Approximate values: calculated results with some random noise added.

Checked the approximate DFT-r2SCAN ΔE_seg (Al0.25Ga0.75As bulk → interface) for Be_Al or Be_Ga at the Al0.25Ga0.75As/GaAs(001) interface (1.56×10¹⁴/cm²) and got -0.05 eV.
For 1L α-In2Se3 (tetrahedral In down)/Ir(111), the unrelaxed separation energy per unit area expected from approximate r2SCAN+rVV10 is 0.38 J/m^2.
Note that the approximate DFT-HSE06 energy of the highest saddle point for an impurity jump for diffusion of titanium-site tin via titanium vacancies in anatase TiO2 (No. 141, net charge -4) (remark: The r2SCAN search in 96 sites also met a path whose top is at only about 2.1 eV) is 2.8 eV.
For reference, the approximate DFT-HSE06 (−1/−3) charge transition level below the CBM for hafnium-site tantalum in polar orthorhombic HfO2 (No. 29) (remark: some electrons of Ta_Hf(-3) may be the host's own) is about 0.9 eV.
For the ZrSeS/PdSe2 vdW heterojunction (remark: this method failed a lab check: barrier for holes), the approximate r2SCAN+rVV10 with HSE06 band edges valence-band edge of PdSe2 above that of ZrSeS is 0.64 eV.
For diffusion of tungsten-site manganese via tungsten vacancies in W, approximate DFT-r2SCAN gives the formation energy ΔE_f per vacancy as 3.9 eV.
With exchange and correlation described by approximate r2SCAN+rVV10 with HSE06 band edges, the conduction-band edge of MgI2 above that of TiNBr for MgI2 on TiNBr is about 2.9 eV.
Note on arsenic diffusing interstitially in rhombohedral LaAlO3 (No. 167, singly negative) (remark: r2SCAN's barrier changed by -0.35 eV from the smaller supercell to the larger, so it may not be converged in the cell's size): E_m (3D) with approximate DFT-r2SCAN is 1.03 eV.
Checked the approximate DFT-HSE06 donor ionization energy (+1/0) for a complex of boron-site magnesium and nitrogen-site carbon in zinc-blende BN and got 5.56 eV.
With approximate DFT-r2SCAN, the (−1/−2) charge transition level above the VBM for a complex of hafnium-site yttrium and oxygen-site fluorine in monoclinic HfO2 (remark: at or just beyond a band edge in HSE06) is about 5.21 eV.
The entry for a complex of oxygen-site carbon and oxygen-site carbon in monoclinic HfO2 (No. 14) (remark: C_O–C_O(+4) has rearranged away from the named sites; a level of C_O–C_O may be missing) records the approximate DFT-HSE06 metastable (+5/+4) charge transition level below the CBM as 4.75 eV.
Note that the approximate r2SCAN (VASP, unrelaxed, k points: 2, spin: False) change in n-type Schottky barrier height for As for Si in the film (site 2, with 4 Co and 2 Si as neighbours) at a contact of amorphous Co0.50Si0.50 on Si, sample 1 is 0.03 eV.
Turning to Sc dissolved in Mo at 500 K, the approximate DFT-r2SCAN grain boundary segregation energy for the lowest-energy site amounts to -1.07 eV.
